These calculated values have been blurred a little, so none is exact

* o-HfO2 (space group Pca21), Sc_Hf substitutional defect and Ta occupying one Hf site on neighbouring sites: approximate HSE06 (remark: some electrons of Sc_Hf–Ta_Hf(-6) may be the host's own; Sc_Hf–Ta_Hf(-6) may not be converged; some electrons of Ta_Hf(-5) may be the host's own; Ta_Hf(-5) may not be converged) defect-pair binding energy for Sc_Hf(-1) + Ta_Hf(-5) → Sc_Hf–Ta_Hf(-6) -0.23 eV